A fitted model's guesses for possibly hypothetical materials:

With ML-r2SCAN+rVV10 shifted to the HSE06 gap, we obtain for Sn2H3ON5 (C2/m) a photon energy hν at the 1 per micron onset of direct absorption of 3.44 eV.

With ML-r2SCAN shifted to the HSE06 gap, we obtain for LaVZnO4 (Imma) a photon energy hν at the 1 per micron onset of direct absorption of 2.86 eV.

With ML-r2SCAN shifted to the HSE06 gap + SOC, we obtain for Rb₈Na₄DyLu₃Bi₈ (No. 72) a photon energy hν at the 1 per micron onset of direct absorption of 1.09 eV.

With ML-r2SCAN+U shifted to the HSE06 gap, we obtain for Sc₂GeO₅ (No. 63) a photon energy hν at the 1 per micron onset of direct absorption of 6.03 eV.

With ML-r2SCAN shifted to the HSE06 gap, we obtain for Fr₂ScF₅ (No. 123) a photon energy hν at the 1 per micron onset of direct absorption of 8.21 eV.

With ML-r2SCAN+rVV10 shifted to the HSE06 gap, we obtain for KScSe₂ (No. 194) a photon energy hν at the 1 per micron onset of direct absorption of 3.16 eV.

With ML-r2SCAN+rVV10 shifted to the HSE06 gap, we obtain for C14H13CsClNb5O4 (P21/m) a photon energy hν at the 1 per micron onset of direct absorption of 1.76 eV.

Calculations on Lu₃GaO₆ (No. 36) with ML-r2SCAN shifted to the HSE06 gap yield a photon energy hν at the 1 per micron onset of direct absorption of 5.40 eV.

With ML-r2SCAN+rVV10 shifted to the HSE06 gap, we obtain for Si₃H₁₀CdCl₂O₂S (No. 33) a photon energy hν at the 1 per micron onset of direct absorption of 5.59 eV.

With ML-r2SCAN+rVV10 shifted to the HSE06 gap, we obtain for Tl₂CsInI₄ (No. 10) a photon energy hν at the 1 per micron onset of direct absorption of 2.66 eV.

Calculations on Zn₇Fe₁₂CuSe₄O₃₂ (No. 2) with ML-r2SCAN+U shifted to the HSE06 gap yield a photon energy hν at the 1 per micron onset of direct absorption of 2.54 eV.

With ML-r2SCAN shifted to the HSE06 gap, we obtain for GaAsOS₃ (No. 1) a photon energy hν at the 1 per micron onset of direct absorption of 3.44 eV.

Calculations on ScAlSiO₅ (No. 2) with ML-r2SCAN+rVV10 shifted to the HSE06 gap yield a photon energy hν at the 1 per micron onset of direct absorption of 6.59 eV.

Calculations on Mg₃Sn₂GeTe₆ (No. 6) with ML-r2SCAN shifted to the HSE06 gap yield a photon energy hν at the 1 per micron onset of direct absorption of 1.41 eV.

Calculations on Si₈Bi₆Ru₄O₃₃ (No. 139) with ML-r2SCAN shifted to the HSE06 gap yield a photon energy hν at the 1 per micron onset of direct absorption of 2.11 eV.

Calculations on N₉H₁₀B₂ (No. 4) with ML-r2SCAN+rVV10 shifted to the HSE06 gap yield a photon energy hν at the 1 per micron onset of direct absorption of 4.90 eV.

With ML-r2SCAN+U shifted to the HSE06 gap, we obtain for BeNi₂TeO₆ (No. 146) a photon energy hν at the 1 per micron onset of direct absorption of 4.30 eV.

Calculations on B₃O₃(AsO₄) (No. 160) with ML-r2SCAN shifted to the HSE06 gap yield a photon energy hν at the 1 per micron onset of direct absorption of 7.08 eV.

With ML-r2SCAN shifted to the HSE06 gap, we obtain for Li₄Ga₃C₃O₁₂Cl (No. 218) a photon energy hν at the 1 per micron onset of direct absorption of 6.62 eV.

With ML-r2SCAN+rVV10 shifted to the HSE06 gap, we obtain for CsLiCeS₃ (No. 11) a photon energy hν at the 1 per micron onset of direct absorption of 2.45 eV.

Calculations on Li2Pb(OH)6 (P21/c) with ML-r2SCAN shifted to the HSE06 gap yield a photon energy hν at the 1 per micron onset of direct absorption of 4.44 eV.

With ML-r2SCAN shifted to the HSE06 gap, we obtain for ScB₁₂H₁₂ (No. 15) a photon energy hν at the 1 per micron onset of direct absorption of 2.08 eV.

Calculations on Ga(SO₄)Au (No. 8) with ML-r2SCAN shifted to the HSE06 gap yield a photon energy hν at the 1 per micron onset of direct absorption of 3.69 eV.

With ML-r2SCAN+rVV10 shifted to the HSE06 gap, we obtain for RbZn₂GaTe₄ (No. 121) a photon energy hν at the 1 per micron onset of direct absorption of 2.11 eV.